formula	space group	functional	predicted band gap [eV]
Hf2MnS4	C2/m	ML-HSE	0.00